Learned estimates of DFT results for real and hypothetical materials:

[ML-HSE06+D3] trigonal Ag2TiTe2 (P-3m1, No. 164): estimated E_gap = 0.64 eV
[ML-HSEsol] triclinic KCu15BGa8Al7Te32 (P1, No. 1): estimated E_gap = 1.38 eV